Machine-learning estimates, not calculations

Ca(001) on RhSi(001) (FeSi structure) was studied in ML-estimated r2SCAN+rVV10 (remark: this method has passed no lab check, and failed one on pairs that react), where its work of separation W_sep equals 2.4 J/m2.
R-3m HgIn(01-12) on Pm-3n W(110) was studied in ML-estimated r2SCAN+rVV10, where its work of separation W_sep equals 2.9 J/m2.
face-centered cubic Ag(111) on a fcc Pt(100) substrate was studied in ML-estimated r2SCAN+rVV10, where its work of separation W_sep equals 3.2 J/m2.
cubic Pr2O3(100) on a Ruddlesden-Popper Ba2ZrS4(001) substrate was studied in ML-estimated r2SCAN+rVV10, where its work of separation W_sep equals 0.9 J/m2.
Within ML-estimated r2SCAN+rVV10, Im-3m Na(110) on I4/mmm Bi2O2Se(103) (remark: this method failed a lab check: work of separation) is found to have a work of separation W_sep of 1 J/m2.
Within ML-estimated r2SCAN+rVV10, Pm-3m LaCd(100) on Fm-3m Ni(100) is found to have a work of separation W_sep of 3.7 J/m2.
Within ML-estimated r2SCAN+rVV10, P63/mmc Nb2AlC(0001) on I-42d ZnCN2(110) (remark: this method failed a lab check: work of separation) is found to have a work of separation W_sep of 1.9 J/m2.
orthorhombic NiGe(101) on a hexagonal Zn(0001) substrate was studied in ML-estimated r2SCAN+rVV10, where its work of separation W_sep equals 2 J/m2.
Within ML-estimated r2SCAN+rVV10, cubic VN(100) on a pyrochlore Bi2Ru2O7(100) substrate is found to have a work of separation W_sep of 1.4 J/m2.
Within ML-estimated r2SCAN+rVV10, orthorhombic GeS(001) on a cubic YN(100) substrate is found to have a work of separation W_sep of 0.6 J/m2.
trigonal CaCd2P2(0001) on a palmierite-type Ba3V2O8(0001) substrate was studied in ML-estimated r2SCAN+rVV10, where its work of separation W_sep equals 0.5 J/m2.
Pnma NiGe(101) on F-43m ScNiBi(110) was studied in ML-estimated r2SCAN+rVV10 (remark: this method failed a lab check: work of separation), where its work of separation W_sep equals 2.3 J/m2.
Within ML-estimated r2SCAN+rVV10, Zn(0001) deposited on anatase-type TiO2(101) (remark: this method failed a lab check: a work of adhesion's change between two substrates) is found to have a work of separation W_sep of 0.6 J/m2.
Within ML-estimated r2SCAN+rVV10, B2 YAg(100) on a rhombohedral Ga2O3(01-12) substrate (remark: this method failed a lab check: work of separation) is found to have a work of separation W_sep of 3.5 J/m2.
Within ML-estimated r2SCAN+rVV10, cubic BaMoO3(110) on a tetragonal CuAlSe2(101) substrate (remark: this method failed a lab check: work of separation) is found to have a work of separation W_sep of 0.9 J/m2.
Within ML-estimated r2SCAN+rVV10, α-MoB(001) on a tetragonal Si3Ge(112) [diamond structure (110)] substrate (remark: this method failed a lab check: work of separation) is found to have a work of separation W_sep of 2.7 J/m2.